Machine-learned estimates follow: all values approximate what the named method would give, and none is a calculation or measurement. Some random noise has been added.

The ML-r2SCAN prediction for the relaxed separation work (lower of the values for leaving the impurity on the film or on the substrate) of the CoAl(110)-on-ZrO2(-111) (baddeleyite structure) interface carrying B at 8.3 atoms per nm² (remark: not checked against measurements) is about 1.2 J/m².
Turning to Co(0001) deposited over Cl at a coverage of 0.21 ML on wurtzite-type AlN(10-10) (remark: not checked against measurements), the ML-r2SCAN relaxed interfacial work of separation amounts to 0.16 J/m².
What does ML-r2SCAN+rVV10 give for the work of separation (relaxed, with the impurity staying on whichever surface gives the lower energy) of the Zn(0001)/C-ended tungsten carbide-type WC(0001) interface with C at 0.33 monolayer coverage (remark: this method has passed no lab check, and failed one on pairs that react)? about 1.4 J/m2.
The ML-r2SCAN+rVV10 data give the relaxed adhesion energy (work per area to split the interface, minimized over which surface keeps the impurity) for CuAu(101) in contact with ζ-Fe2N-type V2C(110) across an interface containing S impurities at 1.2e15 cm⁻² (remark: this method has passed no lab check, and failed one on pairs that react) as 1.2 J/m2.
ML-r2SCAN+rVV10 | Cr(110) on FeB-type TiB(210) with S at an areal density of 12.8 nm^-2 trapped beneath the film (remark: this method has passed no lab check, and failed one on pairs that react) | impurity-modified work of separation | 1.9 J/m²
Entry for W(110) on Fe2P-type Pd2Si(0001) with Cl at 4.2 atoms per nm² trapped beneath the film (remark: not checked against measurements): ML-r2SCAN work of separation = about 1.1 J/m².
Within the ML-r2SCAN approximation, the impurity-modified work of separation for Au(001) on IrO2(100) (rutile structure) with C at 5.9 atoms per nm² trapped beneath the film (remark: not checked against measurements) takes the value 1.0 J/m2.
